None of the values below was calculated or measured; each is a machine-learned estimate of what the named method would yield. Some random noise has been added.

The value we adopt for the ML-r2SCAN segregation energy of In on the Si sublattice at the buried interface of TiSi (FeB type)-covered SiGe(110) (remark: an idealized interface) is -1.00 eV.
In the ML-r2SCAN+rVV10 description of a layer of Ag(001) on a substrate of B-type pentoxide-type Nb2O5(111) with 12.9 B atoms per square nanometre sandwiched between them (remark: this method failed a lab check: a work of adhesion's change between two substrates), the relaxed separation work (lower of the values for leaving the impurity on the film or on the substrate) is 1.22 J/m².
Within the ML-HSE06 approximation, the neutral complex binding energy for a complex of interstitial Cu and a single Y atom replacing Ge at nearest-neighbour separation in SiGe (F-43m) takes the value 2.2 eV.
The table lists the ML-HSE06 binding energy (energy released when two neutral defects form a neutral pair) for the Hf-on-Ga substitution next to an empty Ga lattice site in β-Ga2O3 as 3.7 eV.
The relaxed work of separation obtained with ML-r2SCAN+rVV10 for Rh(001) deposited over a sheet density of 9.4e14 F atoms per cm² on tetragonal zirconia-type HfO2(001) (remark: this method failed a lab check: a work of adhesion's change between two substrates) is 2.0 J/m².
Question: For Bi(0001) on Ta2Si(101) (CuAl2 structure) with 10.6 atoms/nm² of H trapped beneath the film (remark: this method has passed no lab check, and failed one on pairs that react), what is the separation energy per unit area (after relaxation, impurity kept on the side that minimizes the energy) in ML-r2SCAN+rVV10? Answer: 1.0 J/m².
Result for the B_Ce substitutional defect and the Cl_O substitutional defect in adjacent positions in the fluorite CeO2 lattice, ML-HSE06 level, defect binding energy (pair and separate parts all uncharged, positive means bound): 2.48 eV.
When the Co interstitial trapped by a vacancy whose nearest neighbours include one Sn in Si is treated with ML-HSE06, the neutral-interstitial binding energy is 2.68 eV.
If you need the bulk-to-interface segregation energy for the S_Si substitutional defect at the junction of Au and SiGe(001) (remark: an idealized interface), ML-r2SCAN gives -1.8 eV.
Based on ML-HSE06, the pair stabilization energy (energy saved by combining two neutral defects into a neutral complex) for one Ta atom in an interstitial position with one C atom in an interstitial position as its nearest neighbour in SiGe, ordered as zinc blende (the real alloy is random) is estimated at about 1.5 eV.
The predicted pair binding energy for monoclinic HfO2 with the Na interstitial sitting right next to As substituting for Hf (remark: all defects neutral), using ML-HSE06, is 2.13 eV.
For a system consisting of the Cl-on-As substitution and substitutional Cd on the Al site in adjacent positions in the AlAs (F-43m) lattice (remark: all defects neutral), the ML-HSE06 defect-defect binding energy is about 2.6 eV.
Entry for bixbyite In2O3 with Br at a site normally held by O sitting right next to vanadium at an interstitial site: ML-HSE06 pair binding energy (energy of the isolated neutral defects minus that of the neutral pair) = -1.2 eV.
The short answer is that the ML-r2SCAN segregation energy (best interface site versus semiconductor bulk, negative values favour pile-up) for one Ga atom in place of a host Si atom at the boundary between SiGe(110) and a film of PtSn4 (remark: an idealized interface) is -0.32 eV.
For Au(001) in contact with VB(111) (CrB structure) across an interface containing Cl at a coverage of 0.50 ML (remark: this method has passed no lab check, and failed one on pairs that react), the ML-r2SCAN+rVV10 interfacial work of separation (both surfaces relaxed, impurity retained by the one that binds it more strongly) is 0.8 J/m².
